Machine-learning estimates, not calculations

Si-I, O_i-O_i complex by ML-HSE06 => binding energy (Fermi level at mid-gap) 0.64 eV
wurtzite GaN, Si-on-N substitution with one F atom in an interstitial position as its nearest neighbour by estimated HSE06 => stabilization energy of the pair in Si_N(0) + F_i(-1) → Si_N–F_i(-1) 0.77 eV
zinc-blende ZnS [F-43m], complex of a Be atom occupying a Zn site and substitutional C on the S sublattice by surrogate HSE06 => pair binding energy at total charge -2 0.04 eV
YF3, interstitial Ca atom in charge state +2, orthorhombic by surrogate HSE06 => hopping barrier for long-range diffusion 1.56 eV
Hf0.5Zr0.5O2 in hafnia's polar orthorhombic form, with Hf and Zr in alternate (001) planes, Se_O-V_Zr complex by ML-predicted HSE06 (remark: shallow levels aren't counted) => transition level above valence band (+4/+2) 1.63 eV
alpha-Al2O3, F on O's site next to I on O's site by ML-estimated HSE06 (remark: shallow levels aren't counted) => thermodynamic 0/-2 level above the valence band 7.5 eV
monoclinic HfO2, nearest-neighbour configuration of Cu on the Hf sublattice and a single Nb atom replacing Hf by ML-predicted HSE06 => binding energy for Cu_Hf(-3) + Nb_Hf(+1) → Cu_Hf–Nb_Hf(-2) 1.07 eV
zinc-blende SiC, As on C's site next to B on Si's site by estimated HSE06 => binding energy for all-neutral constituents 3.46 eV
hexagonal La2O3, first-neighbour pair formed by Ga at a site normally held by O and the O vacancy by ML-HSE06 => binding energy associated with Ga_O(+5) + v_O(+2) → Ga_O–v_O(+7) -0.88 eV
GaAs [F-43m], Co on interstitial sites in charge state +3, zinc-blende by ML-predicted HSE06 => migration barrier 1.2 eV
monoclinic Ga2O3, Ge on Ga's site next to K on Ga's site by surrogate HSE06 (remark: shallow levels aren't counted) => (+1/0) level measured from the valence band maximum 1.1 eV
AlN [P63mc], Se_N + V_N complex with charge -2, wurtzite by surrogate HSE06 => migration barrier 5.09 eV
InGaZnO4 [P2/m], nearest-neighbor pair of a tungsten atom occupying an indium site and manganese on the gallium site, an ordered alloy by estimated HSE06 (remark: shallow levels aren't counted) => +4/+3 charge-state transition energy above the VBM 0.25 eV
zinc-blende CdTe, interstitially diffusing B, q = -1 by ML-estimated r2SCAN => rate-limiting migration barrier 0.76 eV
C [Fd-3m], Ge at a site normally held by C and Mn at a site normally held by C side by side by ML-predicted HSE06 => binding energy, neutral complex from neutral partners -0.7 eV
InP [F-43m], interstitial Pt, q = +1, zinc-blende by ML-estimated r2SCAN => migration barrier 0.65 eV